# Values estimated by a neural network for real and hypothetical materials

Calculations on the GaSb/Al0.4375Ga0.5625As0.0625Sb0.9375 heterojunction, coherently strained to (110)-oriented ZnSe0.375Te0.625 with ML-HSE06 + spin-orbit coupling (remark: this method failed a lab check) yield a conduction-band offset (second layer minus the first layer) of 0.1 eV. Calculations on the Sn0.0625Ge0.9375/ZnTe0.0625Se0.9375 heterojunction, coherently strained to (001)-oriented GaAs with ML-HSE06 + spin-orbit coupling (remark: this method failed a lab check) yield a conduction-band offset (second layer minus the first layer) of 0.1 eV. With ML-HSE06 + spin-orbit coupling, we obtain for the Al0.6875Ga0.3125As0.5Sb0.5/AlSb0.8125As0.1875 heterojunction, coherently strained to (001)-oriented Si0.75Ge0.25 (remark: this method failed a lab check) a conduction-band offset (second layer minus the first layer) of -0.2 eV. Calculations on In0.125Al0.875P/Al0.25Ga0.75P on GaAs(001) with ML-HSE06 + spin-orbit coupling (remark: this method failed a lab check) yield a conduction-band offset (second layer minus the first layer) of 0.2 eV.